Approximate values from a learned model for known or invented materials.

| compound | symmetry | theory | E_f [eV/atom] |
|---|---|---|---|
| rhombohedral HSbS2 | R-3m | ML-r2SCAN+rVV10 | -0.12 |
| CaBeTe2O8 | C2/m | ML-HSE06 | -1.57 |
| rhombohedral Na2LiIrCl6 | R3 | ML-r2SCAN | -1.53 |
| tetragonal TiZn4N4 | I4/m | ML-r2SCAN | -0.42 |
| tetragonal Ba2CuMoO6 | I4/mmm | ML-r2SCAN+U | -2.39 |
| Mg5InCu4Si3 | C2/m | ML-r2SCAN | -0.14 |
| hexagonal Zn8Fe10CuAg | P63mc | ML-r2SCAN | 0.06 |
| Li2Sc3Co3Te6S4 | P21/m | ML-r2SCAN+rVV10 | -1.04 |